Estimates for ideal, clean interfaces

PrCd(100) (Pm-3m) on top of Sr4As2O(101) (I4/mmm) / estimated r2SCAN+rVV10 (remark: this method failed a lab check: work of separation) / work of separation per unit area: 1.13 J/m2
TiTc(111) (Pm-3m) on top of NdSF(001) (P4/nmm) / estimated r2SCAN+rVV10 (remark: this method failed a lab check: work of separation) / work of separation per unit area: 2.14 J/m2
Tl(0001) on N-terminated Ta2N(11−21) / estimated r2SCAN+rVV10 (remark: this method has passed no lab check, and failed one on pairs that react) / interface separation energy: 0.9 J/m2
Bi2O2Te(112) (I4/mmm) on top of MgI2(0001) (P-3m1) / estimated r2SCAN+rVV10 / work of separation per unit area: 0.22 J/m2
In(101) on WSi-terminated W5Si3(110) / estimated r2SCAN+rVV10 (remark: this method has passed no lab check, and failed one on pairs that react) / interface separation energy: 2.55 J/m2
CuAu(101) on YTaO4(−111) / estimated r2SCAN+rVV10 (remark: this method failed a lab check: a work of adhesion's change between two substrates) / interface separation energy: 0.76 J/m2
GaP(110) (F-43m) on top of Bi2SiO5(110) (Cmc21) / estimated r2SCAN+rVV10 / work of separation per unit area: 1.31 J/m2
TiAl3(001) (I4/mmm) on top of SrNb6O16(010) (Amm2) / estimated r2SCAN+rVV10 (remark: this method failed a lab check: work of separation) / work of separation per unit area: 2.28 J/m2
LuTaO4(010) (P2/c) on top of PbTi3O7(001) (P21/m) / estimated r2SCAN+rVV10 / work of separation per unit area: 1 J/m2
P6322 Ni3N(10-11) on Cmmm Nb5B6(010) / estimated r2SCAN+rVV10 / work of separation per unit area: 5.08 J/m2
SnO(001) (P4/nmm) on top of CsBr(100) (Pm-3m) / estimated r2SCAN+rVV10 / work of separation per unit area: 0.14 J/m2
W(100) (Pm-3n) on top of SrNbO3(101) (Pnma) / estimated r2SCAN+rVV10 / work of separation per unit area: 3.21 J/m2
AlInP2(112) (P-4m2) [zincblende (110)] on top of Ca3WO6(10-1) (P21/c) / estimated r2SCAN+rVV10 / work of separation per unit area: 1.51 J/m2
Fm-3m LaSb(100) on Fm-3m MgS(100) / estimated r2SCAN+rVV10 (remark: this method failed a lab check: work of separation) / work of separation per unit area: 0.43 J/m2
LaZn(100) (Pm-3m) on top of Mo2N(001) (I41/amd) / estimated r2SCAN+rVV10 / work of separation per unit area: 3 J/m2
TaIr3(100) (Pm-3m) on top of Ba3As2O8(01-12) (R-3m) / estimated r2SCAN+rVV10 (remark: this method failed a lab check: work of separation) / work of separation per unit area: 1.2 J/m2